Estimates from a network trained on simulations for real and hypothetical materials:

When Ba vacancy in Ba3Y3Mn3Sb4S8 in C2/m is calculated with ML-HSE06 (remark: further charges may be stable), the acceptor ionization energy (0/-) is 0.05 eV.
When Al on Sn's site in Mn2SnSiP4 in I-4 is calculated with ML-r²SCAN with HSE06 band edges (remark: further charges may be stable), the acceptor ionization energy (0/-) is 0.10 eV.
When Cr_Si in HgSiS3 in Pnma is calculated with ML-r²SCAN with HSE06 band edges (remark: further charges may be stable), the acceptor ionization energy (0/-) is 1.50 eV.
When Mg on Al's site in GaAl2Sb3 in Cc is calculated with ML-r²SCAN+rVV10 with HSE06 band edges (remark: further charges may be stable), the acceptor ionization energy (0/-) is 0.01 eV.
When Vac_Se in MgBe4TeSe4 in P21 is calculated with ML-r²SCAN+rVV10 with HSE06 band edges (remark: further charges may be stable), the acceptor ionization energy (0/-) is 2.96 eV.
We ran ML-HSE06 on C_Se in RhSbSe in P213 (remark: further charges may be stable) and found that its acceptor ionization energy (0/-) is 0.77 eV.
When Li_Mg in CaMgSi in Pnma is calculated with ML-r²SCAN with HSE06 band edges (remark: further charges may be stable), the acceptor ionization energy (0/-) is 0.00 eV.
When Se_Sb in La2AgSbS5 in Cmc21 is calculated with ML-r²SCAN with HSE06 band edges (remark: further charges may be stable), the acceptor ionization energy (0/-) is 0.33 eV.
When Eu_Ca in CaTiTeO6 in P312 is calculated with ML-HSE06 (remark: further charges may be stable), the acceptor ionization energy (0/-) is 4.31 eV.
When Mg_Cu in CuAlO2 in P63/mmc is calculated with ML-r²SCAN with HSE06 band edges (remark: further charges may be stable), the acceptor ionization energy (0/-) is 3.22 eV.
When La_Ba in BaGeO3 in C2/c is calculated with ML-DD-RSH-CAM (remark: further charges may be stable), the acceptor ionization energy (0/-) is 6.81 eV.
When N_Se in InGeSe in R-3m is calculated with ML-r²SCAN+rVV10 with HSE06 band edges (remark: further charges may be stable), the acceptor ionization energy (0/-) is 0.04 eV.
We ran ML-r²SCAN with HSE06 band edges on Vac_Ca in Ca2MgSnSe4 in I-4 (remark: further charges may be stable) and found that its acceptor ionization energy (0/-) is 0.37 eV.
We ran ML-r²SCAN+rVV10 with HSE06 band edges on Nb on Zr's site in ZrNBr in R-3m (remark: further charges may be stable) and found that its acceptor ionization energy (0/-) is 2.50 eV.
We ran ML-DD-RSH-CAM on Li_Ca in CaZn2Sb2 in P-3m1 (remark: further charges may be stable) and found that its acceptor ionization energy (0/-) is 0.00 eV.
When C_O in AlPO4 in P3121 is calculated with ML-HSE06 (remark: further charges may be stable), the acceptor ionization energy (0/-) is 5.06 eV.
When Hf_La in La3CuSnTe7 in P63 is calculated with ML-r²SCAN+rVV10 with HSE06 band edges (remark: further charges may be stable), the acceptor ionization energy (0/-) is 1.28 eV.
We ran ML-r²SCAN with HSE06 band edges on Ga on Ge's site in Ca2Ge in Pnma (remark: further charges may be stable) and found that its acceptor ionization energy (0/-) is 0.25 eV.
We ran ML-DD-RSH-CAM on Mg_In in ordered In0.25Ga0.75N in P-43m (remark: further charges may be stable) and found that its acceptor ionization energy (0/-) is 0.39 eV.
When V on Ti's site in TiO2 in P21/c is calculated with ML-r²SCAN with HSE06 band edges (remark: further charges may be stable), the acceptor ionization energy (0/-) is 2.50 eV.
When Vac_Zn in CuZnPS in R3m is calculated with ML-r²SCAN with HSE06 band edges (remark: further charges may be stable), the acceptor ionization energy (0/-) is 0.05 eV.
When Pd on Zn's site in Ag2ZnSnTe4 in I-4 is calculated with ML-r²SCAN+rVV10 with HSE06 band edges (remark: further charges may be stable), the acceptor ionization energy (0/-) is 0.44 eV.
When interstitial O in Zr2As2O9 in Cmcm is calculated with ML-HSE06 (remark: further charges may be stable), the acceptor ionization energy (0/-) is 2.65 eV.
When Co on Sb's site in SbI3 in R-3 is calculated with ML-HSE06 (remark: further charges may be stable), the acceptor ionization energy (0/-) is 0.22 eV.
We ran ML-r²SCAN with HSE06 band edges on Sn on Bi's site in DyBi2O4I in P4/mmm (remark: further charges may be stable; 4f levels left out) and found that its acceptor ionization energy (0/-) is 1.25 eV.
When N_S in MgS in R3m is calculated with ML-DD-RSH-CAM (remark: further charges may be stable), the acceptor ionization energy (0/-) is 2.09 eV.
We ran ML-r²SCAN+rVV10 with HSE06 band edges on C_S in GaS in P63/mmc (remark: further charges may be stable) and found that its acceptor ionization energy (0/-) is 0.85 eV.
We ran ML-DD-RSH-CAM on Cs_O in Cs3PO4 in Pnma (remark: further charges may be stable) and found that its acceptor ionization energy (0/-) is 6.74 eV.
When Mg_Ga in ordered Ga1.75Al0.25O3 in P-1 is calculated with ML-HSE06 (remark: further charges may be stable), the acceptor ionization energy (0/-) is 0.77 eV.
When Co_Hf in ZnHfO3 in Pnma is calculated with ML-r²SCAN with HSE06 band edges (remark: further charges may be stable), the acceptor ionization energy (0/-) is 1.55 eV.
We ran ML-DD-RSH-CAM on Se_N in CaMg3SiN4 in I41/a (remark: further charges may be stable) and found that its acceptor ionization energy (0/-) is 4.25 eV.
When N on O's site in BaGa2Si2O8 in C2/c is calculated with ML-DD-RSH-CAM (remark: further charges may be stable), the acceptor ionization energy (0/-) is 5.22 eV.